triclinic Nb2TiThLa4O6N6(001) in No. 1
functional: ML-r2SCAN
surface energy: 1.28 J/m2